# Neural-network predictions for real and hypothetical materials (not simulated directly)

Y4Ga6Al7 (space group Im-3m), (310) surface
functional: ML-r2SCAN
surface energy: 1.01 J/m²